# Output of a DFT surrogate for materials that may not exist (not first-principles results)

Formula	Symmetry	System	Method	Remark	Result
Ga1 N5 Sc2 Zn1 Zr1	P3m1, trigonal	-	ML-r²SCAN	-	bulk modulus 193 GPa
c-BN(001)–VB₂ interface	-	-	ML-r²SCAN	-	γ_int 4.34 J/m²
In1 W2 Zn2	Aea2, orthorhombic	-	ML-r²SCAN	-	plasma frequency 3.85 eV
Sr2GaMoO6	P21/c	Ga and Mo on each other's sites, charge: 0	ML-r2SCAN+U	-	site-exchange energy for two neighboring atoms 0.37 eV
BiAlS2	R3m	-	ML-HSE06	-	predicted VBM–CBM gap 0.00 eV
Fr1 Li1 Mn1 Se2	I4̄m2, tetragonal	Se_Fr defect, growth conditions giving the lowest defect formation energy	ML-r2SCAN+rVV10 with HSE06 band edges	further charges may be stable	formation energy with the Fermi level at midgap 1.52 eV
Bi1 Ni2 Y2	Cmmm, orthorhombic	-	ML-r²SCAN	-	formation energy -0.60 eV/atom
P-4m2 AlInAs2(001) [zincblende (100)] on F-43m VFeSb(110)	-	-	ML-r2SCAN+rVV10 with HSE06 band edges	-	barrier height for holes going from the film to the substrate -0.11 eV
a-ZnO–WO₃–SiO₂ (80 mol% ZnO, 14 mol% WO₃, 6 mol% SiO₂)	-	-	ML-r2SCAN+rVV10	a learned potential made the glass	Young's modulus (Y) 77 GPa
Bi1 La1 Pd1 S5	Pca2₁, orthorhombic	Zr_La defect	ML-r2SCAN+rVV10 with HSE06 band edges	further charges may be stable	E(0/-1) - E_VBM 1.03 eV
Bi1 O12 P2 Pb6 Tl3	P1̄, triclinic	-	ML-r²SCAN	-	bulk modulus 21.3 GPa
Ba3 O12 Sr1 Ti4	I4mm, tetragonal	Mg_Ti defect	an ML model of the study of a defect (r2SCAN, against HSE06's band edges, with one trapped carrier's self-interaction removed)	further charges may be stable	defect formation energy at mid-gap under the most favorable growth conditions -0.23 eV
Pb(CO3)2	P21/c	-	ML-r²SCAN	-	formation energy -1.24 eV/atom
Mg1 P1 Zn1	Pnma, orthorhombic	-	ML-r²SCAN	-	formation energy -0.38 eV/atom
Ca2 Co1 Mo1 O6 (001)	P2₁/c, monoclinic	from the bulk band edges	ML-r2SCAN+U	-	E_vac − E_VBM 4.19 eV
BaLaInO₄ (barium lanthanum indate)	P2₁/c, monoclinic	-	ML-HSE06	-	clamped-ion dielectric permittivity ε(∞) 3.95